Learned estimates of DFT results for materials that may not exist (not first-principles results).

| Crystal | Symmetry | Method | Hole effective mass mp* [m₀] |
|---|---|---|---|
| Bi₂BaMnO₆ | C2/c | ML-r2SCAN+U | 4 |
| Re(N₂H₄)(PO₄) | Pccn | ML-r²SCAN | 4 |
| EuGa₂Se₄ | Cccm | ML-r2SCAN+rVV10 | 19 |
| Rb₅IBr₄ | C2/m | ML-r2SCAN+rVV10 | 3.0 |
| BaMg₃Al₂In₂O₁₀ | P1̄ | ML-r²SCAN | 4 |
| C₁₅H₁₈Cl₂O | C2 | ML-r2SCAN+rVV10 | 11 |
| MgGa₂GeO₆ | Imma | ML-r²SCAN | 2.7 |
| FrKMgH4 | Cmcm | ML-r²SCAN | 1.3 |
| BaSr₃BeHg₃F₁₆ | Pmc2₁ | ML-r²SCAN | 11 |
| H₂TcBr₆ | R3̄ | ML-r2SCAN+rVV10 | 4 |
| CuAl(SO4)2 | C2/m | ML-r²SCAN | 16 |
| CaHf₃SnO₉ | I4₁/amd | ML-r²SCAN | 2.4 |
| BaCaZn₆S₈ | P2₁ | ML-r²SCAN | 1.4 |
| Sr₅Sn₂Te₂ | Cmce | ML-r2SCAN+rVV10 | 0.8 |
| C12H20Cl2PtS2 | P21/c | ML-r2SCAN+rVV10 | 12 |
| GdTl₃SnGeS₇ | C2 | ML-r2SCAN+rVV10 | 0.8 |